ML-r2SCAN+rVV10 predicts that Pm-3m TiIr3(100) on Pm-3m Ti3AlN(111) (remark: this method failed a lab check) has a work of separation (WoS) of 6.55 J m⁻².

ML-r2SCAN+D4 predicts that Te₂SeO₇ [Pmn2₁, orthorhombic] (remark: without LO-TO splitting) has a maximum zone-center phonon frequency (no LO-TO splitting) of 937 cm⁻¹.

ML-r²SCAN gives Sn₂GaIr [Cmcm, orthorhombic] a shear elastic modulus of 45.7 GPa.

ML-r²SCAN gives the (2 0 -1) surface of MoTaNb [C2/m, monoclinic] a ΔE_N* (r2SCAN) of -2.57 eV.